Machine-learning estimates for possibly hypothetical materials:

compound, space group, theory, result
Sr₆N₃F₂Cl, P3̄m1, ML-r2SCAN, CBM effective mass 0.47 m_0
Ni₅PdTe₈, F4̄3m, ML-r2SCAN, ΔHf -0.23 eV per atom
WMo3Te4Se4, P3m1, ML-r²SCAN+rVV10, predicted band-gap energy 0.40 eV
"amorphous LaSiOxNy (La:Si = 64:36, O:N = 73:27)", -, an ML model of a learned potential, density ρ 5.29 g/cm³